Cs10Y5Re3Tc2N20 [P1], (1-32) surface | ML-r2SCAN | ionization energy 2.4 eV
LaInO3(001) with a Cd(0001) overlayer | ML-r2SCAN+rVV10 with HSE06 band edges | Schottky barrier height for electrons 1.5 eV
VSi2 contact to GaN(10-10) | ML-r2SCAN | energy per unit interface area 2.0 J/m2
Rb2Se3 [Cmc21, orthorhombic] | ML-r2SCAN+rVV10 | ε(0) 8
Sr4CN4 [P-1, triclinic] | ML-r2SCAN+rVV10 | average lattice thermal conductivity κL at 300 K without isotope scattering (Boltzmann transport equation, r2SCAN) 1.4 W m⁻¹ K⁻¹
AlAs0.5Sb0.5/GaAs0.25Sb0.75 heterostructure on a (001) AlP0.4375Sb0.5625 substrate | ML-HSE06 + SOC (remark: this method failed a lab check) | conduction band offset ΔEc (positive if lower in AlAs0.5Sb0.5) -0.1 eV
a-Zr–Hf–Al–O–N (29.5 at.% Zr, 7.8 at.% Hf, 3.7 at.% Al, 17.1 at.% O and 41.9 at.% N) | ML-r2SCAN+rVV10 (remark: a learned potential made the glass) | gravimetric density 6.3 g/cm3
Au2Mo3Se4 [P-1], (01-1) surface | ML-r2SCAN | surface energy per unit area 0.3 J/m2
Zr6C3Bi2H4 [R-3m, rhombohedral] | ML-r2SCAN | E_f -0.8 eV/atom
CoHg2CdTe4 [I-42m], neutral Te vacancy, Te-rich | ML-r2SCAN+rVV10 | formation energy 1.8 eV
amorphous Hf60Al32La8 oxide | ML-r2SCAN (remark: a learned potential made the glass) | static dielectric constant 17
BiOBr(001)/cubic SrZrO3(110) interface | ML-r2SCAN+rVV10 (remark: this method failed a lab check) | work of separation per unit area 0.4 J/m2
ZnSe(110)/CaMg2N2(0001) interface | ML-r2SCAN+rVV10 (remark: this method failed a lab check) | work of separation per unit area 0.6 J/m2
Cs2P3Au9Se8S6 [P-1, triclinic] | ML-HSE06 | predicted VBM–CBM gap 2.4 eV
Cu6Ge3Sn3Se4S8 [Cm, monoclinic], copper vacancy (V_Cu), in the growth that favours it most | ML-r2SCAN with HSE06 band edges (remark: further charges may be stable) | formation energy with the Fermi level at midgap 0.1 eV
DyCrO3 [Pnma] | ML-r2SCAN+U and HSE06 | ε(0) 15